Surrogate-model predictions

formula; theory; interface separation energy [J/m²]
TiIr3 (100) covered by hexagonal niobium nitride (10-10); surrogate r2SCAN+rVV10; 3.61
iron (100) covered by vanadium aluminum carbide (0001); surrogate r2SCAN+rVV10; 5.15